Values estimated by a neural network for possibly hypothetical materials (not simulated directly):

Be2SnSiP4 (I-4) was studied in ML-r²SCAN+SOC, where its r²SCAN bandgap including SOC equals 1.14 eV.
AlSi<sub>2</sub>As (I-42d, no. 122) was studied in ML-r²SCAN+SOC, where its r²SCAN bandgap including SOC equals 0.92 eV.
La<sub>2</sub>MgPdO<sub>6</sub> (P2<sub>1</sub>/c, no. 14) was studied in ML-r²SCAN+SOC, where its r²SCAN bandgap including SOC equals 2.08 eV.
Within ML-r²SCAN+SOC, C<sub>8</sub>H<sub>4</sub>Cu<sub>2</sub>IN<sub>5</sub> (C2/c, no. 15) is found to have a r²SCAN bandgap including SOC of 1.46 eV.
Cs21Li3AlAt4Pb25 (P-1) was studied in ML-r²SCAN+SOC, where its r²SCAN bandgap including SOC equals 0.52 eV.
C30H28Br2N4O2Pt (P-1) was studied in ML-r²SCAN+SOC, where its r²SCAN bandgap including SOC equals 2.19 eV.
Within ML-r²SCAN+SOC, SrNiF<sub>4</sub> (P2<sub>1</sub>/c, no. 14) is found to have a r²SCAN bandgap including SOC of 4.09 eV.
Within ML-r²SCAN+SOC, B<sub>2</sub>GeSe<sub>4</sub> (Cccm, no. 66) is found to have a r²SCAN bandgap including SOC of 1.45 eV.